compound & space group & method & interband ε2 (1.25 eV) \\
\hline
anti-Th3P4-type Nd4Sb3 & - & ML-r²SCAN+rVV10 & 15.0 \\
LaCo2Sn & Fm-3m, cubic & ML-DFT-r2SCAN & 22.6 \\
Nb4AuSnC2 & P-6m2 & ML-DFT-r2SCAN & 36.0 \\
Cu3Ta4Ga & Pmma, orthorhombic & ML-DFT-r2SCAN & 34.4 \\
CaAu2Sn3 & Cmmm, orthorhombic & ML-DFT-r2SCAN & 36.6 \\
Sc3NTe2 & C2/c & ML-DFT-r2SCAN & 8.5 \\
Ba2Pd4AuCu3 & P-4m2 & ML-DFT-r2SCAN & 25.6 \\
Mn5Ga2Fe12Ag21B7 & P21/m, monoclinic & ML-DFT-r2SCAN & 29.5 \\
V4Sn2CN & P-3m1 & ML-DFT-r2SCAN & 29.6 \\
NbMo2Mg & F-43m, cubic & ML-DFT-r2SCAN & 40.5 \\
La2AuGa3 & Pmm2, orthorhombic & ML-DFT-r2SCAN & 22.0 \\
TiNb2Rh & F-43m, cubic & ML-DFT-r2SCAN & 57.4 \\
LaScS & I4/mmm & ML-r²SCAN+rVV10 & 22.2 \\
SrAuSi & P63/mmc, hexagonal & ML-DFT-r2SCAN & 16.0 \\
In3Rh & P63/mmc, hexagonal & ML-DFT-r2SCAN & 26.5 \\
Co2PdGa & Fm-3m, cubic & ML-DFT-r2SCAN & 22.8 \\
ReP6Au & P-3m1, trigonal & ML-DFT-r2SCAN & 12.7 \\
ScCoMo & C2/m & ML-DFT-r2SCAN & 36.4 \\
HfAl9Sn2 & P4/mmm & ML-DFT-r2SCAN & 67 \\
La2Nd4Si6Ni6C3 & Cmm2, orthorhombic & ML-DFT-r2SCAN & 20.9 \\
CrCu2Ni3Ge2 & P-6m2 & ML-DFT-r2SCAN & 31.1 \\
FPt2Al5 & Immm, orthorhombic & ML-DFT-r2SCAN & 19.0 \\
Ag3Mn3VSe8 & R-3m, rhombohedral & ML-DFT-r2SCAN & 9.4 \\
Y2AlZn3Ga3 & P1, triclinic & ML-DFT-r2SCAN & 34.2 \\
Th3Sc9Ge3Se7S2 & P-6m2, hexagonal & ML-DFT-r2SCAN & 10.1 \\
Cu2GaGe & Cmcm, orthorhombic & ML-DFT-r2SCAN & 42.0 \\
HfZr8Ag3 & Pbam, orthorhombic & ML-DFT-r2SCAN & 37.5 \\
Y3Ni2In3 & P-62m & ML-DFT-r2SCAN & 27.7 \\
Zr2Nb2Ir & I4/mmm, tetragonal & ML-DFT-r2SCAN & 39.3 \\
MgTiIrIn & P4mm, tetragonal & ML-DFT-r2SCAN & 38.8 \\
Pd6Au5As & Immm, orthorhombic & ML-DFT-r2SCAN & 32.9 \\
V3Pt2Mg3 & P-62m & ML-DFT-r2SCAN & 38.9 \\